| compound | space group | case | functional | remark | E_vac − E_VBM [eV] |
|---|---|---|---|---|---|
| triclinic ReF₇(1-21) slab | P-1 | from the bulk band edges | ML-HSE06 hybrid DFT | - | 11.24 |
| tetragonal Ga₂Mg₃P₄(110) slab | I-42m | from the bulk band edges | ML-r2SCAN meta-GGA | - | 5.14 |
| tetragonal MoAlCa₂O₆(110) slab | I4/mmm | from the bulk band edges | ML-HSE06 hybrid DFT | - | 3.99 |
| tetragonal HgAs₂(201) slab | P4₁2₁2 | from the bulk band edges | ML-HSE06 hybrid DFT | - | 5.16 |
| monoclinic Mo₆HfRb₈O₂₄(11-1) slab | C2/m | from the bulk band edges | ML-HSE06 hybrid DFT | - | 7.01 |
| trigonal K₃TlS₂O₈(10-14) slab | P-3m1 | from the bulk band edges | ML-HSE06 hybrid DFT | - | 6.46 |
| LuN | Fm-3m | (210) surface, from the bulk band edges | ML-r2SCAN meta-GGA | - | 3.41 |
| monoclinic Sn₅Zn₂Hg₃Cu₁₀S₂₀(001) slab | C2 | from the bulk band edges | ML-HSE06 hybrid DFT | - | 5.56 |
| rhombohedral V₄Mn₃NdO₁₂(10-11) slab | R-3 | from the bulk band edges | ML-HSE06 hybrid DFT | 4f levels left out | 4.96 |
| cubic HfBi₁₂O₂₀(110) slab | I23 | from the bulk band edges | ML-HSE06 hybrid DFT | - | 6.02 |
| triclinic RuCo₄BaO₇(110) slab | P-1 | from the bulk band edges | ML-HSE06 hybrid DFT | - | 4.37 |
| CaNb2O6 | C2/m | (111) surface, from the bulk band edges | ML-r2SCAN meta-GGA | - | 7.58 |
| monoclinic C₁₆H₁₄N₂Se₄Ca(10-1) slab | P2₁ | from the bulk band edges | ML-r2SCAN+rVV10 | - | 5.12 |
| hexagonal Cd₂Zn₃Sr₅Sb₅F₅(0001) slab | P6₃/mmc | from the bulk band edges | ML-r2SCAN meta-GGA | - | 3.52 |
| triclinic ZrAlCaO₄F(010) slab | P-1 | from the bulk band edges | ML-HSE06 hybrid DFT | - | 7.79 |
| orthorhombic AlGaMg₂O₅(110) slab | Ima2 | from the bulk band edges | ML-HSE06 hybrid DFT | - | 6.60 |
| orthorhombic CsSbN₂(100) slab | Pbca | from the bulk band edges | ML-r2SCAN meta-GGA | - | 3.79 |
| monoclinic Rb₂Ba(SeO₄)₂·6H₂O(011) slab | P2₁/c | from the bulk band edges | ML-HSE06 hybrid DFT | - | 7.70 |
| orthorhombic WScO₄(111) slab | Cmmm | from the bulk band edges | ML-r2SCAN+U | - | 5.30 |
| CsScC3BrF9 | P213 | (100) surface, from the bulk band edges | ML-r2SCAN meta-GGA | - | 7.67 |
| triclinic GaCd₂K₇Se₄S₃(13-2) slab | P1 | from the bulk band edges | ML-HSE06 hybrid DFT | - | 4.44 |
| orthorhombic RbSbClF₃(101) slab | Pbca | from the bulk band edges | ML-r2SCAN meta-GGA | - | 6.67 |
| monoclinic AgAsS₂(100) slab | C2/c | from the bulk band edges | ML-HSE06 hybrid DFT | - | 5.77 |
| trigonal PtCoF₆(11-24) slab | P-31c | from the bulk band edges | ML-r2SCAN+U | - | 8.74 |